Values estimated by a neural network for possibly hypothetical materials.

Within ML-r2SCAN+rVV10, the cesium ruthenium silicide Cs2Ru3Si3 [No. 187] is found to have an interband ε2 (2 eV) of 9.0.
the chromium gallium oxide Cr3GaO6 [No. 5] was studied in ML-r²SCAN, where its magnetisation equals 0.002 T.
a cubic CdTe(110)/orthorhombic AlInN2(100) [wurtzite (11-20)] stack was studied in ML-r2SCAN+rVV10, where its interface dipole equals 0.27 eV.
Within ML-r²SCAN, the sodium palladium oxide NaPd6O8 [No. 200] is found to have an absorption of a small sphere in water (400 to 700 nm) of 15.2 μm²/μm³.
Within ML-r2SCAN+U, the titanium vanadium oxide TiV2O6 [No. 8] is found to have a largest spin moment within a sphere of 0.79 μB.
the lanthanum copper magnesium silicide La3Cu2Mg2Si4 [No. 223] was studied in ML-r²SCAN, where its elastic constant (C12) equals 42 GPa.
Within ML-r²SCAN, the Mn-Ir-Pd compound Mn2Ir3Pd2 [No. 139] is found to have a resistivity times mean free path of 11.5 ×10⁻¹⁶ Ω m².
the scandium bismuth phosphide Sc4BiP2 [No. 63] was studied in ML-r²SCAN, where its interband ε2 (1 eV) equals 14.7.
Ba2Ag2AsP [P-6m2] was studied in ML-r2SCAN+rVV10, where its minimum lattice thermal conductivity equals 0.552 W/(m K).
Within ML-r2SCAN with spin–orbit coupling, Ag12Sc6Mg9Y2Te3O36 [No. 12] is found to have a conduction spin splitting coefficient α of 0.0000 eV Å.
Mn2ZnCu3Ca2Te8 [No. 8] was studied in ML-r²SCAN, where its lead of parallel spins over the best other order equals -17 meV per magnetic atom.
Within ML-r2SCAN+U, the indium tin molybdenum oxide InSnMoO6 [No. 102] is found to have a mean field temperature of 23.5 K.
Within ML-HSE06, the cesium gold titanium selenide CsAuTiSe3 [No. 12] is found to have a predicted least direct gap with spin-orbit coupling of 1.47 eV.
a Na(110) coating on Mg2SiO4(100) was studied in ML-r2SCAN+rVV10 (remark: this method failed a lab check), where its contact angle equals 5 degrees.
BaBi2TiS4 [Cmcm] was studied in ML-r2SCAN+rVV10, where its sunlight absorbed by an opaque piece equals 59.5 %.
Within ML-r²SCAN, the Y-In-Zn compound YInZn4 [No. 123] is found to have a colour CIELAB (L*) of 84.3.
NiCuMg2C4O12 [No. 155] was studied in ML-r2SCAN+U, where its lead of parallel spins over the best other order equals -2 meV per magnetic atom.
the scandium nickel germanide Sc2Ni3Ge2 [No. 12] was studied in ML-r²SCAN, where its bulk over shear modulus equals 2.12.
the Mn-Zn compound Mn3Zn5 [No. 123] was studied in ML-r²SCAN, where its reflectance (450 nm) equals 55.0 %.
Y3Bi2O [Immm] was studied in ML-r2SCAN+rVV10, where its cohesive energy with spin-orbit coupling equals 5.02 eV/atom.
Within ML-r2SCAN+rVV10, the chromium sulfide Cr2S3 [No. 44] (at 300 K) is found to have a lattice thermal conductivity of 16.9 W/(m K).
Within ML-r²SCAN, A15 RhV3 is found to have a largest spin moment within a sphere of 0.39 μB.
Within ML-r2SCAN+U, the manganese vanadium fluoride MnVF5 [No. 71] is found to have an electron mass (along c) of 18.6 m_e.
ScZrRuAg [P4mm] was studied in ML-r²SCAN, where its interband ε2 (3 eV) equals 13.9.